Surrogate-model predictions for materials that may not exist.

With ML-r2SCAN, we obtain for Al4Si3O12 (space group Pmma) a mean lattice thermal conductivity with one isotope of each element at 300 K by the Boltzmann equation in r2SCAN of 21.4 W/(m K).
With ML-r2SCAN, we obtain for Ga2GeO5 (space group P-1) (temperature: 300) a mean lattice thermal conductivity with one isotope of each element at 300 K by the Boltzmann equation in r2SCAN of 9.2 W/(m K).
Calculations on K2Nd2IrO7 (space group R-3c, No. 167) (T/K = 300) with ML-r2SCAN yield an isotopically pure lattice thermal conductivity of 2.53 W/(m K).
With ML-r2SCAN, we obtain for Al5V2In2Ga6O24 (space group P-1, No. 2) (T/K = 300) an isotopically pure lattice thermal conductivity of 8.1 W/(m K).
Calculations on Mg7Zr3TeSe2S10 (space group C2/c, No. 15) with ML-r2SCAN yield a mean lattice thermal conductivity with one isotope of each element at 300 K by the Boltzmann equation in r2SCAN of 2.52 W/(m K).
With ML-r2SCAN+rVV10, we obtain for Mg4Zn6SeS9 (space group P312, No. 149) (T/K = 300) an isotopically pure lattice thermal conductivity of 11.5 W/(m K).
With ML-r2SCAN, we obtain for Sr2Mg3Cd3Hg2S10 (space group P63/m, No. 176) a mean lattice thermal conductivity with one isotope of each element at 300 K by the Boltzmann equation in r2SCAN of 0.95 W/(m K).
With ML-r2SCAN, we obtain for LiEu2(CN2)Br3 (space group C2/c, No. 15) (T/K = 300) an isotopically pure lattice thermal conductivity of 0.89 W/(m K).
With ML-r2SCAN, we obtain for Li3In(BO3)2 (space group P-42m) a mean lattice thermal conductivity with one isotope of each element at 300 K by the Boltzmann equation in r2SCAN of 7.8 W/(m K).
With ML-r2SCAN+U, we obtain for Co3Sb4O6F6 (space group R3, No. 146) (T/K = 300) an isotopically pure lattice thermal conductivity of 1.40 W/(m K).
With ML-r2SCAN, we obtain for RaCd2Si3O9 (space group R3m, No. 160) a mean lattice thermal conductivity with one isotope of each element at 300 K by the Boltzmann equation in r2SCAN of 1.62 W/(m K).
Calculations on Pu2MnNi3O12 (space group P-1, No. 2) (T/K = 300) with ML-r2SCAN+U yield an isotopically pure lattice thermal conductivity of 6.1 W/(m K).
Calculations on CaSr2CoO5 (space group I4/mcm, No. 140) (T/K = 300) with ML-r2SCAN+U yield an isotopically pure lattice thermal conductivity of 1.82 W/(m K).
With ML-r2SCAN, we obtain for K6Rb4Zr5O15 (space group Ibam, No. 72) (T/K = 300) an isotopically pure lattice thermal conductivity of 1.04 W/(m K).
With ML-r2SCAN, we obtain for Ca16Nb8Ga7FeO48 (space group P21/c, No. 14) (T/K = 300) an isotopically pure lattice thermal conductivity of 4.6 W/(m K).
With ML-r2SCAN+rVV10, we obtain for La3NbO4Br6 (space group P-43m, No. 215) a mean lattice thermal conductivity with one isotope of each element at 300 K by the Boltzmann equation in r2SCAN of 1.56 W/(m K).
Calculations on BaTiS3 (space group Pnma, No. 62) with ML-r2SCAN+D4 yield a mean lattice thermal conductivity with one isotope of each element at 300 K by the Boltzmann equation in r2SCAN of 1.55 W/(m K).
With ML-r2SCAN, we obtain for C30H34P2S2 (space group P1, No. 1) a mean lattice thermal conductivity with one isotope of each element at 300 K by the Boltzmann equation in r2SCAN of 1.34 W/(m K).
Calculations on Nd2SnBr2 (space group P-3m1, No. 164) with ML-r2SCAN+rVV10 yield a mean lattice thermal conductivity with one isotope of each element at 300 K by the Boltzmann equation in r2SCAN of 3.8 W/(m K).
Calculations on In6Sb4O12Se3 (space group Fd-3m, No. 227) (T/K = 300) with ML-r2SCAN yield an isotopically pure lattice thermal conductivity of 1.53 W/(m K).
With ML-r2SCAN, we obtain for Ra4TiO6 (space group C222, No. 21) (temperature: 300) a mean lattice thermal conductivity with one isotope of each element at 300 K by the Boltzmann equation in r2SCAN of 1.16 W/(m K).
With ML-r2SCAN, we obtain for Pd3ZrO8 (space group I-4m2, No. 119) (temperature: 300) a mean lattice thermal conductivity with one isotope of each element at 300 K by the Boltzmann equation in r2SCAN of 22.5 W/(m K).
With ML-r2SCAN, we obtain for C12H18ClNO2 (space group P21) a mean lattice thermal conductivity with one isotope of each element at 300 K by the Boltzmann equation in r2SCAN of 1.20 W/(m K).
With ML-r2SCAN, we obtain for Lu2MoO6 (space group P42/mnm, No. 136) a mean lattice thermal conductivity with one isotope of each element at 300 K by the Boltzmann equation in r2SCAN of 6.4 W/(m K).
With ML-r2SCAN, we obtain for K3NaSc2Mo3O14 (space group P-1, No. 2) a mean lattice thermal conductivity with one isotope of each element at 300 K by the Boltzmann equation in r2SCAN of 0.86 W/(m K).
With ML-r2SCAN+rVV10, we obtain for Ca2Mg14SiGe7 (space group P-1) (temperature: 300) a mean lattice thermal conductivity with one isotope of each element at 300 K by the Boltzmann equation in r2SCAN of 2.13 W/(m K).
Calculations on GaPON2 (space group P-1, No. 2) (T/K = 300) with ML-r2SCAN yield an isotopically pure lattice thermal conductivity of 19.5 W/(m K).
With ML-r2SCAN, we obtain for Cs16Si7GeN16 (space group P21, No. 4) a mean lattice thermal conductivity with one isotope of each element at 300 K by the Boltzmann equation in r2SCAN of 0.73 W/(m K).
With ML-r2SCAN, we obtain for Rb3GeSe3 (space group C2/m, No. 12) (T/K = 300) an isotopically pure lattice thermal conductivity of 0.45 W/(m K).
With ML-r2SCAN, we obtain for Ti3Ni3Sb4 (space group I-43d, No. 220) a mean lattice thermal conductivity with one isotope of each element at 300 K by the Boltzmann equation in r2SCAN of 2.94 W/(m K).
With ML-r2SCAN+U, we obtain for NaLiMnO2 (space group C2/m, No. 12) (T/K = 300) an isotopically pure lattice thermal conductivity of 4.0 W/(m K).
With ML-r2SCAN, we obtain for Ba2Cu(ScO3)2 (space group C2/m, No. 12) (T/K = 300) an isotopically pure lattice thermal conductivity of 3.8 W/(m K).